Estimated by a model fitted to DFT

Within ML-estimated HSE06, the Fe_i defect and substitutional Cl on the Te site on neighbouring sites in zinc-blende ZnTe is found to have a neutral complex dissociation energy of 0.53 eV.

Na on the Ga site beside substitutional Ge on the Ga sublattice in wurtzite GaN was studied in ML-HSE06, where its pair binding energy (Ge_Ga(+1) + Na_Ga(0) → Ge_Ga–Na_Ga(+1)) equals 0.35 eV.

A pair made of the H interstitial and the vanadium interstitial in hafnon (hafnium(IV) silicate) was studied in estimated hybrid DFT (HSE06), where its binding energy Eb for Fermi energy at the valence band edge (positive means attraction) equals -0.98 eV.

A complex of a Cl atom occupying a N site and Mo at an Al site in w-AlN was studied in ML-estimated HSE06, where its fixed-charge binding energy for Cl_N(+2) + Mo_Al(+2) → Cl_N–Mo_Al(+4) equals -1.77 eV.